Surrogate-model predictions

Formula & Space group & Case & Theory & Result \\
\hline
InGaZnO4 & P2/m & B on Zn's site next to Hf on Ga's site, an ordered alloy & ML-estimated HSE06 & E$_{bind}$ for $\mathrm{B_{Zn}}^{•}$ + $\mathrm{Hf_{Ga}}^{•}$ -> ($\mathrm{B_{Zn}}$-$\mathrm{Hf_{Ga}}$)$^{••}$ (> 0 is attractive) -0.04 eV \\
zinc-blende CdTe & F-43m & Mg on Cd's site next to O on Te's site & surrogate HSE06 & E$_{bind}$ for neutral pair from neutral constituents (> 0 is attractive) 0.33 eV \\
tetragonal strontium titanate & #140 & substitutional Ga on the O site neighboring substitutional In on the Ti site ($\mathrm{Ga_{O}}$–$\mathrm{In_{Ti}}$) & estimated HSE06 & E$_{bind}$ for $\mathrm{Ga_{O}}^{×}$ + $\mathrm{In_{Ti}}$′ -> ($\mathrm{Ga_{O}}$-$\mathrm{In_{Ti}}$)′ (> 0 is attractive) 0.09 eV \\
2H-tungsten diselenide & - & substitutional In on the W site neighboring substitutional Ta on the W site ($\mathrm{In_{W}}$–$\mathrm{Ta_{W}}$) & ML-predicted HSE06 & E$_{bind}$ for $\mathrm{In_{W}}^{×}$ + $\mathrm{Ta_{W}}$′ + h⁺ -> ($\mathrm{In_{W}}$-$\mathrm{Ta_{W}}$)$^{×}$ (> 0 is attractive) 0.26 eV \\
disilicon dinitride oxide & #36 & substitutional As on the O site neighboring substitutional Mn on the Si site ($\mathrm{As_{O}}$–$\mathrm{Mn_{Si}}$) & surrogate HSE06 & E$_{bind}$ for $\mathrm{As_{O}}^{×}$ + $\mathrm{Mn_{Si}}$′ -> ($\mathrm{As_{O}}$-$\mathrm{Mn_{Si}}$)′ (> 0 is attractive) 1.07 eV \\
MgO & Fm-3m & Fe on Mg's site next to Ni on Mg's site & ML-HSE06 & E$_{bind}$ for $\mathrm{Fe_{Mg}}^{••}$ + $\mathrm{Ni_{Mg}}^{•}$ -> ($\mathrm{Fe_{Mg}}$-$\mathrm{Ni_{Mg}}$)$^{•••}$ (> 0 is attractive) -0.78 eV \\
carbon & #227 & Ag substitutional neighboring a B substitutional ($\mathrm{Ag_{C}}$–$\mathrm{B_{C}}$) & ML-estimated HSE06 & E$_{bind}$ for Fermi energy at the valence band edge (> 0 is attractive) 3.3 eV \\
wurtzite gallium nitride & - & substitutional Si on the N site neighboring substitutional Te on the N site ($\mathrm{Si_{N}}$–$\mathrm{Te_{N}}$) & ML-HSE06 & E$_{bind}$ for $\mathrm{Si_{N}}^{×}$ + $\mathrm{Te_{N}}^{•}$ -> ($\mathrm{Si_{N}}$-$\mathrm{Te_{N}}$)$^{•}$ (> 0 is attractive) 0.58 eV \\
B3 aluminum arsenide & - & substitutional Ta on the Al site neighboring an Al-site vacancy ($\mathrm{Ta_{Al}}$–$\mathrm{V_{Al}}$) & ML-HSE06 & E$_{bind}$ for neutral pair from neutral constituents (> 0 is attractive) 2.09 eV \\
α-calcium fluoride & - & substitutional Hf on the Ca site neighboring the F self-interstitial ($\mathrm{Hf_{Ca}}$–$\mathrm{F_{i}}$) & ML-HSE06 & E$_{bind}$ for neutral pair from neutral constituents (> 0 is attractive) 6.87 eV \\
wurtzite ZnO & P63mc & Cl on O's site next to K on Zn's site & ML-predicted HSE06 & E$_{bind}$ for Fermi energy at the valence band edge (> 0 is attractive) 0.29 eV \\
α-Al2O3 & R-3c & Ca on Al's site next to Zn on Al's site & surrogate HSE06 & E$_{bind}$ for $\mathrm{Ca_{Al}}$′ + $\mathrm{Zn_{Al}}^{×}$ -> ($\mathrm{Ca_{Al}}$-$\mathrm{Zn_{Al}}$)′ (> 0 is attractive) 0.39 eV \\
bixbyite In2O3 & Ia-3 & Fe on In's site next to Mo on In's site & ML-predicted HSE06 & E$_{bind}$ for $\mathrm{Fe_{In}}^{×}$ + $\mathrm{Mo_{In}}^{•}$ -> ($\mathrm{Fe_{In}}$-$\mathrm{Mo_{In}}$)$^{•}$ (> 0 is attractive) 0.68 eV \\
4H-silicon carbide & #186 & substitutional Ca on the C site neighboring Fe in an interstitial position ($\mathrm{Ca_{C}}$–$\mathrm{Fe_{i}}$) & surrogate HSE06 & E$_{bind}$ for neutral pair from neutral constituents (> 0 is attractive) 2.33 eV \\
β-Si3N4 & P63/m & B on Si's site next to C on N's site & ML-HSE06 & E$_{bind}$ for Fermi energy at the valence band edge (> 0 is attractive) 1.6 eV \\
HZO & #7 & substitutional Si on the Hf site neighboring Na in an interstitial position ($\mathrm{Si_{Hf}}$–$\mathrm{Na_{i}}$), long-range-ordered alloy & ML-predicted HSE06 & E$_{bind}$ for $\mathrm{Si_{Hf}}^{×}$ + $\mathrm{Na_{i}}^{•}$ -> ($\mathrm{Si_{Hf}}$-$\mathrm{Na_{i}}$)$^{•}$ (> 0 is attractive) 0.82 eV \\
silicon-I & - & Cr substitutional neighboring a Se substitutional ($\mathrm{Cr_{Si}}$–$\mathrm{Se_{Si}}$) & estimated HSE06 & E$_{bind}$ for $\mathrm{Cr_{Si}}^{×}$ + $\mathrm{Se_{Si}}^{•}$ -> ($\mathrm{Cr_{Si}}$-$\mathrm{Se_{Si}}$)$^{•}$ (> 0 is attractive) 1.05 eV \\
beta-gallium oxide & - & substitutional Ca on the Ga site neighboring K in an interstitial position ($\mathrm{Ca_{Ga}}$–$\mathrm{K_{i}}$) & ML-HSE06 & E$_{bind}$ for $\mathrm{Ca_{Ga}}$′ + $\mathrm{K_{i}}^{•}$ -> ($\mathrm{Ca_{Ga}}$-$\mathrm{K_{i}}$)$^{×}$ (> 0 is attractive) 0.6 eV \\
monoclinic hafnium oxide & #14 & substitutional In on the Hf site neighboring substitutional Te on the O site ($\mathrm{In_{Hf}}$–$\mathrm{Te_{O}}$) & ML-HSE06 & E$_{bind}$ for $\mathrm{In_{Hf}}$′ + $\mathrm{Te_{O}}^{••••}$ -> ($\mathrm{In_{Hf}}$-$\mathrm{Te_{O}}$)$^{•••}$ (> 0 is attractive) 1.79 eV \\
2H-aluminum nitride & - & substitutional Li on the Al site neighboring an Al-site vacancy ($\mathrm{Li_{Al}}$–$\mathrm{V_{Al}}$) & ML-HSE06 & E$_{bind}$ for $\mathrm{Li_{Al}}$′ + $\mathrm{V_{Al}}^{×}$ -> ($\mathrm{Li_{Al}}$-$\mathrm{V_{Al}}$)′ (> 0 is attractive) 0.69 eV \\
α-quartz silica & #154 & substitutional Nb on the Si site neighboring substitutional S on the O site ($\mathrm{Nb_{Si}}$–$\mathrm{S_{O}}$) & surrogate HSE06 & E$_{bind}$ for $\mathrm{Nb_{Si}}$′ + $\mathrm{S_{O}}^{×}$ -> ($\mathrm{Nb_{Si}}$-$\mathrm{S_{O}}$)′ (> 0 is attractive) 0.97 eV \\
cuprite (cuprous oxide) & - & Cu-site vacancy neighboring F in an interstitial position ($\mathrm{V_{Cu}}$–$\mathrm{F_{i}}$) & ML-predicted HSE06 & E$_{bind}$ for $\mathrm{V_{Cu}}^{×}$ + $\mathrm{F_{i}}$′ -> ($\mathrm{V_{Cu}}$-$\mathrm{F_{i}}$)′ (> 0 is attractive) 1.2 eV \\
hexagonal lanthanum oxide & - & substitutional Al on the La site neighboring Na in an interstitial position ($\mathrm{Al_{La}}$–$\mathrm{Na_{i}}$) & ML-estimated HSE06 & E$_{bind}$ for $\mathrm{Al_{La}}^{×}$ + $\mathrm{Na_{i}}^{•}$ -> ($\mathrm{Al_{La}}$-$\mathrm{Na_{i}}$)$^{•}$ (> 0 is attractive) 0.51 eV \\
2H-molybdenum disulfide & - & substitutional F on the S site neighboring substitutional Mg on the Mo site ($\mathrm{F_{S}}$–$\mathrm{Mg_{Mo}}$) & ML-predicted HSE06 & E$_{bind}$ for $\mathrm{F_{S}}^{×}$ + $\mathrm{Mg_{Mo}}$′′ -> ($\mathrm{F_{S}}$-$\mathrm{Mg_{Mo}}$)′′ (> 0 is attractive) 1.92 eV \\
CuAu-I ordered InGaAs$_2$ & #115 & substitutional Ba on the In site neighboring O in an interstitial position ($\mathrm{Ba_{In}}$–$\mathrm{O_{i}}$), long-range-ordered alloy & ML-predicted HSE06 & E$_{bind}$ for $\mathrm{Ba_{In}}^{•}$ + $\mathrm{O_{i}}^{×}$ -> ($\mathrm{Ba_{In}}$-$\mathrm{O_{i}}$)$^{•}$ (> 0 is attractive) 0.5 eV \\
cubic gallium arsenide & - & substitutional Y on the Ga site neighboring H in an interstitial position ($\mathrm{Y_{Ga}}$–$\mathrm{H_{i}}$) & ML-predicted HSE06 & E$_{bind}$ for Fermi energy at mid-gap (> 0 is attractive) 0.3 eV \\
germanium-I & - & Te substitutional neighboring a Te substitutional ($\mathrm{Te_{Ge}}$–$\mathrm{Te_{Ge}}$) & ML-HSE06 & E$_{bind}$ for Fermi energy at the valence band edge (> 0 is attractive) -1.63 eV \\
cubic zinc selenide & - & substitutional Hf on the Zn site neighboring substitutional Hf on the Zn site ($\mathrm{Hf_{Zn}}$–$\mathrm{Hf_{Zn}}$) & ML-HSE06 & E$_{bind}$ for $\mathrm{Hf_{Zn}}^{•}$ + $\mathrm{Hf_{Zn}}^{•}$ -> ($\mathrm{Hf_{Zn}}$-$\mathrm{Hf_{Zn}}$)$^{••}$ (> 0 is attractive) 0.36 eV \\
zinc blende SiGe & - & substitutional B on the Ge site neighboring substitutional Mg on the Ge site ($\mathrm{B_{Ge}}$–$\mathrm{Mg_{Ge}}$), long-range-ordered alloy & ML-HSE06 & E$_{bind}$ for neutral pair from neutral constituents (> 0 is attractive) 0.38 eV \\
monoclinic ZrO2 & P21/c & N on O's site next to Sb on Zr's site & surrogate HSE06 & E$_{bind}$ for $\mathrm{N_{O}}$′ + $\mathrm{Sb_{Zr}}$′ -> ($\mathrm{N_{O}}$-$\mathrm{Sb_{Zr}}$)′′ (> 0 is attractive) -0.16 eV \\
zinc blende gallium phosphide & #216 & substitutional W on the Ga site neighboring F in an interstitial position ($\mathrm{W_{Ga}}$–$\mathrm{F_{i}}$) & surrogate HSE06 & E$_{bind}$ for Fermi energy at the valence band edge (> 0 is attractive) 0.18 eV \\
rutile titanium dioxide & - & substitutional Zn on the Ti site neighboring Cu in an interstitial position ($\mathrm{Zn_{Ti}}$–$\mathrm{Cu_{i}}$) & surrogate HSE06 & E$_{bind}$ for $\mathrm{Zn_{Ti}}^{•}$ + $\mathrm{Cu_{i}}^{••}$ -> ($\mathrm{Zn_{Ti}}$-$\mathrm{Cu_{i}}$)$^{•••}$ (> 0 is attractive) 0.47 eV \\